Estimated by a model fitted to DFT

{"formula": "GaAs", "case": "Li_Ga + V_Ga complex in charge state -5, zinc-blende", "xc": "ML-predicted r2SCAN", "rate-limiting migration barrier [eV]": 1.79}
{"formula": "zinc-blende ZnS", "case": "Sc on the Zn site paired with a Zn vacancy carrying total charge -1", "xc": "ML-HSE06", "energy barrier for diffusion (excluding formation) [eV]": 1.47}
{"formula": "Mo", "sg": "Im-3m", "case": "Nb migration by the vacancy mechanism, bcc, on Mo's site, paired with a vacancy of Mo", "xc": "ML-predicted r2SCAN", "migration enthalpy [eV]": 1.49}
{"formula": "zinc-blende CdTe", "case": "Bi in interstitial configuration in charge state +1", "xc": "ML-predicted r2SCAN", "rate-limiting migration barrier [eV]": 0.78}